Machine-learning estimates, not calculations

Compound; Symmetry; System; Functional; Result
monoclinic HfO2; -; nearest-neighbor pair of an oxygen interstitial and a V_Hf vacancy; ML-HSE06; Fermi-level-dependent binding energy at the conduction band's bottom -0.61 eV
4H-SiC; -; B_Si-Li_i complex; surrogate HSE06; binding energy of the 0 complex 1.28 eV
hexagonal GaN; -; first-neighbour pair formed by interstitial Be and one O atom in place of a host N atom; estimated HSE06; neutral-state association energy 0.04 eV
theta-Al2O3; C2/m; W at an Al site beside a S_O substitution; surrogate HSE06; complex binding energy, S_O(0) + W_Al(-1) → S_O–W_Al(-1) 0.88 eV